A fitted model's guesses for possibly hypothetical materials

Q: What does ML-r2SCAN give for the (110) surface of Rh5PtN8 in P2/m?
A: The specific surface energy is 1.2 J/m².

Q: What does ML-r2SCAN+rVV10 with HSE06 band edges give for P-43m Cu3NbS4(100) on Fm-3m YN(100)?
A: The valence band offset ΔEv (positive if lower in YN) is -1.4 eV.

Task: estimate the ML-r2SCAN result for ScGaO in R-3, rhombohedral.
Answer: shear modulus of elasticity 37 GPa

Q: What does ML-r2SCAN give for Nb6NiGa in Pm-3, cubic?
A: The compression modulus is 180 GPa.

Q: What does ML-r2SCAN+rVV10 give for Ba2SrCa3Zn6Te12 in C2, monoclinic?
A: The compression modulus is 36 GPa.

Q: What does ML-r2SCAN+rVV10 with HSE06 band edges give for a zirconium dopant on a scandium site (Zr_Sc) in Sc2GeSe4 in Fd-3m, cubic (in the growth limit that most favours this defect) (remark: further charges may be stable)?
A: The defect formation enthalpy with the Fermi energy at midgap is 0.6 eV.

Task: estimate the ML-HSE06 + SOC result for In0.25Ga0.75As/In0.6875Al0.125Ga0.1875As on InP(001) (remark: this method failed a lab check).
Answer: conduction band offset ΔEc (positive if lower in In0.25Ga0.75As) 0.0 eV

Task: estimate the ML-r2SCAN+U+rVV10 result for the (100) CuGa2GeC2O4F12 surface in C2/c, monoclinic.
Answer: specific surface energy 0.5 J/m²